Estimates for ideal, clean interfaces

Crystal; Theory; Remark; Work of separation [J/m²]
FePt(001) on top of NaMgF₃(101); ML-predicted r2SCAN+rVV10; this method failed a lab check: work of separation; 0.91
P4/mmm FePt(101) on P42/mnm TiO2(101); ML-predicted r2SCAN+rVV10; this method failed a lab check: work of separation; 1.74
TaSb₂(001) on top of Li(110); ML-predicted r2SCAN+rVV10; -; 2.19
ScGe(001) on top of Dy₂O₂Te(101); ML-predicted r2SCAN+rVV10; this method failed a lab check: work of separation; 1.15
FeNi₃(111) on top of trigonal GeO₂(101̄1); ML-predicted r2SCAN+rVV10; this method failed a lab check: work of separation; 1.9
ThSe(100) on top of MgSc₂S₄(110); ML-predicted r2SCAN+rVV10; this method failed a lab check: work of separation; 0.88
Fm-3m HfC(100) on P-3m1 MgAl2C2(10-11); ML-predicted r2SCAN+rVV10; this method failed a lab check: work of separation; 2.38
Pnma MoGe2(001) on Cmmm Nb5B6(010); ML-predicted r2SCAN+rVV10; -; 4.47
La₄Ti₃O₁₂(0001) on top of Rb₂Se(111); ML-predicted r2SCAN+rVV10; -; 1.02
P63/mcm Hf5Ge3(10-10) on Pm-3m TmIn3(110); ML-predicted r2SCAN+rVV10; -; 2.79
Zr(101̄1) on top of Hf(101̄1); ML-predicted r2SCAN+rVV10; -; 4.08
Pt₂Si₃(0001) on top of Ca₃SnO(110); ML-predicted r2SCAN+rVV10; this method failed a lab check: work of separation; 1.84
IrSi(101) on top of Rb₂Se(110); ML-predicted r2SCAN+rVV10; this method failed a lab check: work of separation; 0.93
Pt(111) on top of Mo₂N(100); ML-predicted r2SCAN+rVV10; this method has passed no lab check, and failed one on pairs that react; 4.01
P21/m TiS3(001) on Fm-3m Xe(110); ML-predicted r2SCAN+rVV10; -; 0.15
TaAs(103) on top of YSF(101̄0); ML-predicted r2SCAN+rVV10; this method failed a lab check: work of separation; 0.44
MgB₂(101̄1) on top of NaRhO₂(101̄4); ML-predicted r2SCAN+rVV10; this method failed a lab check: work of separation; 2.38
LiO(112̄0) on top of Sc₂S₃(001); ML-predicted r2SCAN+rVV10; -; 1.31
NdS(100) on top of FeRh(110); ML-predicted r2SCAN+rVV10; -; 1.76
Ir(001) on YTaO4(010) (M′-fergusonite structure); ML-predicted r2SCAN+rVV10; this method failed a lab check: a work of adhesion's change between two substrates; 1.15
PtGe₂(110) on top of SrNbO₃(010); ML-predicted r2SCAN+rVV10; -; 1.35
LuPd(110) on top of Hf₃AlN(001); ML-predicted r2SCAN+rVV10; -; 2.66
rhombohedral CuAlO₂(011̄2) on top of LaYO₃(100); ML-predicted r2SCAN+rVV10; -; 1.61
Mo(110) on top of FeSn(0001); ML-predicted r2SCAN+rVV10; -; 4.58